These calculated values have been blurred a little, so none is exact.

When a tetragonal Cu2CdSnS4(001)/cubic Cu3VS4(100) stack is treated with approximate r2SCAN+rVV10 with HSE06 band edges, the valence offset (film less substrate) is 0.47 eV.
The table lists the approximate r2SCAN+rVV10 with HSE06 band edges valence offset (film less substrate) for F-43m CdTe(110) on Pnma LaScO3(100) as 2.6 eV.
Turning to a rhombohedral BaSiF6(11-20)/rhombohedral RbDyO2(0001) stack (remark: 4f levels left out), the approximate r2SCAN+rVV10 with HSE06 band edges valence offset (film less substrate) amounts to about -8.17 eV.
The approximate r2SCAN+rVV10 with HSE06 band edges number for the valence offset (film less substrate) of a hexagonal InGaO3(0001)/α-Li2O(111) stack is about -3.0 eV.
The value we adopt for the approximate r2SCAN+rVV10 with HSE06 band edges valence offset (film less substrate) of a monoclinic Lu2WO6(101)/orthorhombic Si2N2O(110) stack is about -1.86 eV.
